According to ML-r2SCAN+U, Mo3O10Rb2 (space group Pnma) has a m_e* of 6.4 m₀.